Estimates, from a fitted model

Table. ML-estimated modulus of compression [GPa].
Pr0.94Nb0.06Ni0.72Bi2.14: 73
CsSe0.8S0.2: 13.2
Yb0.1Ce0.9B6.2: 170
Ba3Pd: 14.0
CeNi3B: 142
Ni71N29: 208
NiCr: 190
Rb6H11SSi: 13.4
CoHfF6: 15.7
Ca2ZnSbN: 62
Zn0.55Be0.45Te: 56
CdCr0.34Ga1.66S4 (Fd-3m): 77
Ca4Nd2V2P2O17: 92
DyHo: 41.1
Fe0.9667Ga0.2Mg0.1333: 124
RbN2.25Bi0.75: 27.1
LaPd2 (Fd-3m, no. 227): 108
GaP3: 66
LiHf2CuF11: 39.6
Hg0.4Pt0.6F2: 60
La2InIr2: 95
CdCuO2: 123
HoSn2S10: 25.6
CaMgAl2Se5: 43.5
Pb0.1Fe0.9: 120
Sr3La6Ge2O16: 115
Ba3Ti6Mn2Tl6O26: 115
RbNi2Sb2: 34.0
Dy2Si4Co3: 142
Gd4GeSeO7: 129
Eu21Al40: 61
La8Pb3: 39.4